Surrogate-model predictions

crystal	functional	remark	work of separation [J/m²]
I-42m Cu2CdSnTe4(001) on F-43m TiPtGe(100)	surrogate r²SCAN+rVV10	-	1.94
L12 Ni$_{3}$Si(100)/orthorhombic ZnSb(100) interface	surrogate r²SCAN+rVV10	this method failed a lab check: work of separation	3.11
cubic TiRu(111)/cubic InP(111)A interface	surrogate r²SCAN+rVV10	this method failed a lab check: work of separation	3.43
L12 Ni$_{3}$Si(110)/hexagonal PtSn(10$\bar{1}$0) interface	surrogate r²SCAN+rVV10	-	2.89
cubic TiIr$_{3}$(100)/orthorhombic Ru$_{5}$Si$_{3}$(010) interface	surrogate r²SCAN+rVV10	-	5.02
α-Al(111)/cubic TiC(100) interface	surrogate r²SCAN+rVV10	-	2.09
orthorhombic VB(001)/hexagonal AuSn(10$\bar{1}$0) interface	surrogate r²SCAN+rVV10	-	2.34
orthorhombic RuGa$_{2}$(001)/cubic RbF(100) interface	surrogate r²SCAN+rVV10	-	0.41
Fm-3m Co2FeAl(100) on Pm-3m FeCo(110)	surrogate r²SCAN+rVV10	-	4.4
tetragonal HfH$_{2}$(112)/cubic HfN(100) interface	surrogate r²SCAN+rVV10	-	2.66
α-Cr$_{2}$O$_{3}$(01$\bar{1}$2)/cubic MgS(100) interface	surrogate r²SCAN+rVV10	-	1.77
tetragonal V$_{8}$N(110)/orthorhombic BaPdS$_{2}$(110) interface	surrogate r²SCAN+rVV10	this method failed a lab check: work of separation	2.83
hexagonal Pr(0001)/monazite-type LaVO$_{4}$(001) interface	surrogate r²SCAN+rVV10	this method failed a lab check: work of separation	1.6
P4/mmm FePt(101) on Cmcm FeAl6(111)	surrogate r²SCAN+rVV10	-	3.59
Ga(010)/NbB(010) (CrB structure)	surrogate r²SCAN+rVV10	this method has passed no lab check, and failed one on pairs that react	3.35
P21/m Ta2Se3(10-1) on Pnma TiSi(210)	surrogate r²SCAN+rVV10	-	0.73
P213 PdGa(100) on I4/mcm Ta5Si3(211)	surrogate r²SCAN+rVV10	-	3.18
tetragonal TaMoN(001)/cubic NaCl(110) interface	surrogate r²SCAN+rVV10	this method failed a lab check: work of separation	0.55
α-Pt$_{2}$Si(101)/rhombohedral RbSmO$_{2}$(10$\bar{1}$4) interface	surrogate r²SCAN+rVV10	this method failed a lab check: work of separation	1.13
Ca(001) on N-ended TaN(10−12) (tungsten carbide structure)	surrogate r²SCAN+rVV10	this method has passed no lab check, and failed one on pairs that react	2.78
tetragonal Ta$_{3}$B$_{2}$(100)/tetragonal Zr$_{2}$Ni(101) interface	surrogate r²SCAN+rVV10	-	4.55
orthorhombic CaTiO$_{3}$(001)/tetragonal InGaSb$_{2}$(100) [zincblende (110)] interface	surrogate r²SCAN+rVV10	-	0.53
cubic LaS(100)/tetragonal Ti$_{4}$O$_{5}$(001) interface	surrogate r²SCAN+rVV10	-	1.21
trigonal Ta$_{2}$C(01$\bar{1}$1)/orthorhombic BaBr$_{2}$(001) interface	surrogate r²SCAN+rVV10	this method failed a lab check: work of separation	0.71